Neither calculated nor measured, every value below is a machine-learned model's estimate of what the named method would find. Some random noise has been added.

Q: What is the surrogate r2SCAN+rVV10 separation energy per unit area (after relaxation, impurity kept on the side that minimizes the energy) for the Cu(111)/ZrO2-ended cubic perovskite-type BaZrO3(001) boundary decorated with Al at 0.60 monolayer coverage (remark: this method failed a lab check: a work of adhesion's change between two substrates)? A: 1.42 J/m2.
The defect-pair binding energy (all species neutral, positive for attraction) that surrogate HSE06 assigns to the nearest-neighbour configuration of Zr at a site normally held by Si and Al substituting for Si in 3C-SiC is 0.6 eV.
The surrogate HSE06 result for the binding energy (neutral pair relative to its separate neutral parts, positive if bound) of tetragonal SrTiO3 containing Zn at a site normally held by Sr and a single N atom replacing O as nearest neighbours is about 0.8 eV.
Note that the surrogate r2SCAN+rVV10 relaxed separation work for Cr(110) deposited over S impurities at 8.2e14 cm⁻² on Zr-ended 211 MAX-type Zr2SnC(0001) (remark: this method has passed no lab check, and failed one on pairs that react) is 2.5 J/m2.
For a defect pair in Si (Fd-3m) with a single Sc atom replacing Si next to the Cu interstitial, the surrogate HSE06 neutral binding energy (referenced to the two isolated neutral defects, positive if pairing is favoured) is 2.7 eV.
Q: What is the surrogate HSE06 complex binding energy (sum of the two neutral formation energies minus that of the neutral pair) for the 1NN complex of one Be atom in place of a host In atom with interstitial Al in InGaZnO4 (P2/m)? A: about 5.2 eV.
The table lists the surrogate HSE06 defect-pair binding energy for the first-neighbour pair formed by an extra S atom between lattice sites and Zr on the Si sublattice in silicon (remark: all defects neutral) as 2.2 eV.
The table lists the surrogate r2SCAN+rVV10 relaxed separation work for the Ru(0001)/SrO(110) (rock salt structure) interface with 9.8 atoms/nm² of B (remark: this method failed a lab check: a work of adhesion's change between two substrates) as 3.3 J/m2.
Using surrogate HSE06, we find that the neutral-pair binding energy (positive when the pair is more stable than its separate neutral parts) for a pair of adjacent defects in SiGe (F-43m) comprising interstitial Zr and an extra Nb atom between lattice sites is about 1.0 eV.
The work of separation after relaxation that surrogate r2SCAN assigns to an overlayer of Pt(001) on WO3(010) (monoclinic tungsten trioxide structure) with 5.4 atoms/nm² of P at the buried interface (remark: not checked against measurements) is 0.3 J/m2.
The surrogate HSE06 prediction for the pair dissociation energy (energy needed to split the neutral pair into isolated neutral defects) of the 1NN complex of Li on the Si sublattice with the W_i defect in SiGe, ordered as zinc blende (the real alloy is random) is 2.0 eV.
The entry for In on a host lattice site at the junction of Tl and Ge(110) (remark: an idealized interface) records the surrogate r2SCAN bulk-to-interface transfer energy (dopant energy at the best interface site minus that in the semiconductor) as about -0.4 eV.
At the surrogate HSE06 level, the binding energy (drop in energy from two distant neutral defects to one neutral pair) for an extra Li atom between lattice sites directly beside a single Al interstitial in GeO2 (P42/mnm) is 0.1 eV.
With the surrogate r2SCAN+rVV10 functional, the relaxed film-substrate work of separation for the Sn(100)/rock salt-type NbN(001) boundary decorated with 13.4 atoms of B per square nanometre (remark: this method has passed no lab check, and failed one on pairs that react) works out to 1.8 J/m².
